formula; symmetry; system; theory; remark; result
triclinic Lu3ScTl9Au3O24; P-1; -; ML-r2SCAN meta-GGA; -; conduction-band effective mass 0.29 m₀
monoclinic titanium dioxide; P21/c; lithium interstitial; ML-r2SCAN with HSE06 band edges; further charges may be stable; ε(+/0) − Ev 3.41 eV
a-Ge0.36Sb0.14Se0.05S0.45; -; -; ML-r2SCAN+D3; a learned potential made the glass; energy of formation (E_form) -0.15 eV per atom
orthorhombic ScTiO3(100) slab; Pnma; from the bulk band edges; ML-HSE06 hybrid DFT; -; VBM depth below vacuum 4.04 eV